Values estimated by a neural network for known or invented materials (not first-principles results)

According to ML-r²SCAN+rVV10, Ba5YS6 (C2/m) has a plasma frequency of 2.47 eV. At the ML-r²SCAN with HSE06 band edges level, a Cl_O center in BiScO3 (C2/c, No. 15) (at the allowed chemical potentials that minimize its formation energy) (remark: further charges may be stable) shows a formation energy with Fermi level in mid gap of 1.77 eV. According to ML-DFT (r2SCAN), a Na4IrPt6Te6(110) slab (Im-3m, No. 229) has a surface energy of 0.46 J/m². At the ML-hybrid DFT (HSE06) level, Ca4Zn4CuTe7Se2 (P3, No. 143) shows a predicted band gap of 0.00 eV.